Machine-learning estimates for possibly hypothetical materials (not calculations):

| Compound | Space group | Theory | Predicted bandgap energy [eV] |
|---|---|---|---|
| tetragonal Ta$_{3}$Nb$_{15}$CrGa$_{3}$Si$_{3}$N$_{16}$ | P4mm | ML-r2SCAN meta-GGA | 0.00 |
| rhombohedral Hf$_{3}$V$_{9}$Ni$_{4}$Ge$_{7}$ | R$\bar{3}$m | ML-r2SCAN meta-GGA | 0.00 |
| Ca4GeSi | R-3m | ML-r2SCAN meta-GGA | 0.76 |
| monoclinic Pd$_{8}$B$_{2}$Sb | C2/m | ML-r2SCAN meta-GGA | 0.00 |